ML-r²SCAN+rVV10 with HSE06 band edges predicts that ML PdS2 in contact with graphite (remark: this method failed a lab check) has a φ_Bn of 0.65 eV.
ML-HSE06 + SOC predicts that the junction between In0.0625Al0.9375As0.6875P0.3125 and GaAs1−xSbx (x = 0.375) on GaAs0.625Sb0.375(001) (remark: this method failed a lab check) has a valence band offset of the first layer with respect to the second layer of -0.87 eV.
ML-r²SCAN predicts that amorphous As79Sn21 oxide (remark: a learned potential made the glass) has an ε_s of 9.2.
ML-r²SCAN with HSE06 band edges gives the Hf2Ga3/CdSe(10-10) interface (remark: this method failed a lab check) a φ_Bn of -0.18 eV.